Estimated by a model fitted to DFT

Task: estimate the surrogate r2SCAN+rVV10 result for Fddd TiGe2(010) on Pm-3m TbHg(111).
Answer: work per unit area to separate the interface into two free surfaces 2.7 J/m^2

Q: What does surrogate r2SCAN+rVV10 give for trigonal SiTe2(0001)/cubic ScNi2(111)?
A: The work per unit area to separate the interface into two free surfaces is 2.8 J/m^2.

Task: estimate the surrogate r2SCAN+rVV10 result for Fd-3m YNi2(100) on Im-3m Fe(110).
Answer: work per unit area to separate the interface into two free surfaces 3.6 J/m^2

Task: estimate the surrogate r2SCAN+rVV10 result for Pbcn AlTaO4(010) on F-43m BP(100).
Answer: work per unit area to separate the interface into two free surfaces 2.2 J/m^2

Q: What does surrogate r2SCAN+rVV10 give for P-62m CaAgAs(10-10) on Fm-3m BaF2(111)?
A: The work per unit area to separate the interface into two free surfaces is 0.8 J/m^2.

Q: What does surrogate r2SCAN+rVV10 give for orthorhombic Mg2PN3(100)/trigonal Mg3Sb2(10-11)?
A: The work per unit area to separate the interface into two free surfaces is 1 J/m^2.

Task: estimate the surrogate r2SCAN+rVV10 result for orthorhombic FeAl6(001)/orthorhombic AgCu2PS4(010) (remark: this method failed a lab check: work of separation).
Answer: work per unit area to separate the interface into two free surfaces 1.5 J/m^2

Q: What does surrogate r2SCAN+rVV10 give for tetragonal CoSn2(110)/hexagonal Sr(10-11)?
A: The work per unit area to separate the interface into two free surfaces is 1.9 J/m^2.

Task: estimate the surrogate r2SCAN+rVV10 result for a film of Zr(0001) on rock salt-type TaC(110) (remark: this method has passed no lab check, and failed one on pairs that react).
Answer: reversible work per unit area to separate the interface into two free surfaces 5.4 J/m^2

Task: estimate the surrogate r2SCAN+rVV10 result for a film of CuZn(110) on anti-CdI2-type Nb2C(01−12) (remark: this method has passed no lab check, and failed one on pairs that react).
Answer: reversible work per unit area to separate the interface into two free surfaces 3.1 J/m^2

Q: What does surrogate r2SCAN+rVV10 give for a film of Co(0001) on Sr-terminated orthorhombic perovskite-type SrZrO3(101) (remark: this method failed a lab check: a work of adhesion's change between two substrates)?
A: The reversible work per unit area to separate the interface into two free surfaces is 1.4 J/m^2.

Q: What does surrogate r2SCAN+rVV10 give for hexagonal ScB2(0001)/cubic InSb(111)A (remark: this method failed a lab check: work of separation)?
A: The work per unit area to separate the interface into two free surfaces is 2.2 J/m^2.

Q: What does surrogate r2SCAN+rVV10 give for cubic SrTe(100)/orthorhombic Ag2BaSnSe4(001)?
A: The work per unit area to separate the interface into two free surfaces is 0.3 J/m^2.

Q: What does surrogate r2SCAN+rVV10 give for In(101) on C-ended Ti3AlC(111) (antiperovskite structure) (remark: this method has passed no lab check, and failed one on pairs that react)?
A: The reversible work per unit area to separate the interface into two free surfaces is 2.1 J/m^2.

Task: estimate the surrogate r2SCAN+rVV10 result for hexagonal Ti3Al(0001)/orthorhombic SrZnO2(001) (remark: this method failed a lab check: work of separation).
Answer: work per unit area to separate the interface into two free surfaces 3.6 J/m^2

Q: What does surrogate r2SCAN+rVV10 give for P6/mmm VB2(10-12) on P63/mmc Hf(10-11)?
A: The work per unit area to separate the interface into two free surfaces is 5.5 J/m^2.

Q: What does surrogate r2SCAN+rVV10 give for cubic MgPd(110)/tetragonal TeO2(101) (remark: this method failed a lab check: work of separation)?
A: The work per unit area to separate the interface into two free surfaces is 1.8 J/m^2.

Task: estimate the surrogate r2SCAN+rVV10 result for tetragonal Nb3Si(110)/hexagonal AlN(11-20) (remark: this method failed a lab check: work of separation).
Answer: work per unit area to separate the interface into two free surfaces 3.2 J/m^2

Q: What does surrogate r2SCAN+rVV10 give for cubic Au(100)/orthorhombic ScSi(010)?
A: The work per unit area to separate the interface into two free surfaces is 2.8 J/m^2.

Q: What does surrogate r2SCAN+rVV10 give for P63/mmc CuS(0001) on P63/mmc Cr2AlC(0001)?
A: The work per unit area to separate the interface into two free surfaces is 4.2 J/m^2.

Task: estimate the surrogate r2SCAN+rVV10 result for a film of Al(111) on orthorhombic perovskite-type NaTaO3(120) (remark: this method failed a lab check: a work of adhesion's change between two substrates).
Answer: reversible work per unit area to separate the interface into two free surfaces 0.9 J/m^2

Q: What does surrogate r2SCAN+rVV10 give for cubic LaH2(111)/cubic CaS(100) (remark: this method failed a lab check: work of separation)?
A: The work per unit area to separate the interface into two free surfaces is 0.6 J/m^2.

Task: estimate the surrogate r2SCAN+rVV10 result for F-43m ZnS(100) on Cmcm La3TaO7(100).
Answer: work per unit area to separate the interface into two free surfaces 1.7 J/m^2

Task: estimate the surrogate r2SCAN+rVV10 result for Fd-3m ZnAl2O4(100) on P42/nmc HfO2(001).
Answer: work per unit area to separate the interface into two free surfaces 3 J/m^2

Task: estimate the surrogate r2SCAN+rVV10 result for C2/m TaAs2(10-1) on Fm-3m NaH(100) (remark: this method failed a lab check: work of separation).
Answer: work per unit area to separate the interface into two free surfaces 0.4 J/m^2

Q: What does surrogate r2SCAN+rVV10 give for I41/amd YSi2(001) on P4/mmm MnGa(001)?
A: The work per unit area to separate the interface into two free surfaces is 3.9 J/m^2.

Task: estimate the surrogate r2SCAN+rVV10 result for tetragonal BaWO4(001)/cubic KCl(100).
Answer: work per unit area to separate the interface into two free surfaces 0.3 J/m^2

Task: estimate the surrogate r2SCAN+rVV10 result for cubic Rb2S(110)/cubic PbTiO3(110).
Answer: work per unit area to separate the interface into two free surfaces 0.9 J/m^2

Q: What does surrogate r2SCAN+rVV10 give for tetragonal Ir3Si(101)/trigonal SrMg2As2(10-11) (remark: this method failed a lab check: work of separation)?
A: The work per unit area to separate the interface into two free surfaces is 1.7 J/m^2.

Q: What does surrogate r2SCAN+rVV10 give for tetragonal In(001)/rhombohedral TiNb3O6(10-11) (remark: this method failed a lab check: work of separation)?
A: The work per unit area to separate the interface into two free surfaces is 0.6 J/m^2.

Task: estimate the surrogate r2SCAN+rVV10 result for a film of Pt3Sn(111) on Ga-terminated 211 MAX-type Ti2GaC(0001) (remark: this method has passed no lab check, and failed one on pairs that react).
Answer: reversible work per unit area to separate the interface into two free surfaces 3.2 J/m^2

Task: estimate the surrogate r2SCAN+rVV10 result for P63/mcm Ti5Si3(10-10) on Pm-3n Mo3Ge(100).
Answer: work per unit area to separate the interface into two free surfaces 4.4 J/m^2